Output of a DFT surrogate for real and hypothetical materials (not calculations)

| crystal | symmetry | system | functional | remark | result |
|---|---|---|---|---|---|
| Ni4Zn3La | P4/m | - | ML-DFT (r2SCAN) | - | bulk modulus 120 GPa |
| orthorhombic V₂C | - | vacancy-mediated vanadium self-diffusion, path: the easiest | ML-r²SCAN on a learned potential's paths | - | migration energy barrier 1.88 eV |
| wurtzite-stannite CdCu₂SiSe₄ | - | P_Si center | ML-hybrid DFT (HSE06) | further charges may be stable | (+1/0) CTL above the VBM 1.14 eV |
| BaRhIn | C2/m | - | ML-DFT (r2SCAN) | - | average linear thermal expansion coefficient at 300 K 15.1 ppm/K |
| amorphous Hf72B24C4 oxynitride with 17% N | - | - | ML-DFT (r2SCAN) | a learned potential made the glass | low-frequency dielectric constant 16.7 |
| InGaO3 | R-3 | F on O's site | ML-hybrid DFT (HSE06) | further charges may be stable | (+1/0) CTL above the VBM 3.42 eV |
| CeTh4MnTe5N | R-3m | - | ML-r²SCAN, quasi-harmonic to first order | - | α_V/3 at 300 K (r2SCAN) 11.1 ppm/K |
| Sn₃Au₂Sr₂ | Cmcm, No. 63 | - | ML-DFT (r2SCAN) | - | ħω_p 3.21 eV |
| MnAs2O6 | P-31m | - | ML-DFT (r2SCAN) | - | isotope-pure κ_ph at T = 300 K, averaged over directions (BTE, r2SCAN) 14.6 W/(m K) |
| MoHg₃N₄ | Pmn2₁, No. 31 | Nᵢ center | ML-hybrid DFT (HSE06) | further charges may be stable | (0/−1) CTL above the VBM 1.10 eV |
| HfTiO4 | P1 | at 300 K | ML-DFT (r2SCAN) | - | κ_L (isotopically pure) 3.6 W/(m K) |
| Sr₄OCl₆ | P6₃mc, No. 186 | - | ML-r²SCAN+rVV10 | - | bulk modulus 41.3 GPa |
| Al₅Co₃ | R-3m, No. 166 | - | ML-DFT (r2SCAN) | without LO-TO splitting | ω_max(Γ) 422 cm⁻¹ |
| WZn₃N₄ | I-42m, No. 121 | - | ML-hybrid DFT (HSE06) | - | estimated bandgap 3.38 eV |
| amorphous ZnO–In₂O₃–SnO₂ (57 mol% ZnO, 16.3 mol% In₂O₃, 26.7 mol% SnO₂) | - | - | ML-DFT (r2SCAN) | a learned potential made the glass | low-frequency dielectric constant 14.9 |
| amorphous (B₂O₃)₀.₆₅₄(Nb₂O₅)₀.₂₁₅(GeO₂)₀.₁₃₁ | - | - | ML-r²SCAN+rVV10 | a learned potential made the glass | ΔE_f -2.52 eV atom⁻¹ |